Compound  Functional  Remark  Electron barrier [eV]
TaC(100)/ML WSSe (S side down) contact  ML-r²SCAN+rVV10 with HSE06 band edges  this method failed a lab check  0.19
AuIn₂(111)/ML SnO contact  ML-r²SCAN+rVV10 with HSE06 band edges  this method failed a lab check  1.69
Bi(0001)/ML MoTe₂ contact  ML-r²SCAN+rVV10 with HSE06 band edges  this method failed a lab check  0.30
Pt(111)/ML GeSe contact  ML-r²SCAN+rVV10 with HSE06 band edges  this method failed a lab check  1.04
Ir(111)/ML GaSe contact  ML-r²SCAN+rVV10 with HSE06 band edges  this method failed a lab check  1.01
NiAl(110)/ML arsenene contact  ML-r²SCAN+rVV10 with HSE06 band edges  this method failed a lab check  0.66
Pt(110)/ML InSe contact  ML-r²SCAN+rVV10 with HSE06 band edges  this method failed a lab check  0.59
Zr(0001)/ML WSi₂N₄ contact  ML-r²SCAN+rVV10 with HSE06 band edges  this method failed a lab check  0.41
Fe(100)/ML antimonene contact  ML-r²SCAN+rVV10 with HSE06 band edges  this method failed a lab check  0.95
IrTe₂/ML ZrNCl contact  ML-r²SCAN+rVV10 with HSE06 band edges  this method failed a lab check  0.45
In(001)/ML SnS contact  ML-r²SCAN+rVV10 with HSE06 band edges  this method failed a lab check  0.81
Pt(110)/ML WSe₂ contact  ML-r²SCAN+rVV10 with HSE06 band edges  this method failed a lab check  1.02
monolayer SnS on Re(0001)  ML-r²SCAN+rVV10 with HSE06 band edges  this method failed a lab check  0.91
Pd(100)/ML ZrS₂ contact  ML-r²SCAN+rVV10 with HSE06 band edges  this method failed a lab check  0.63
Td-WTe₂/ML PbI₂ contact  ML-r²SCAN+rVV10 with HSE06 band edges  this method failed a lab check  0.41
NbN(100)/ML PdSe₂ contact  ML-r²SCAN+rVV10 with HSE06 band edges  this method failed a lab check  0.85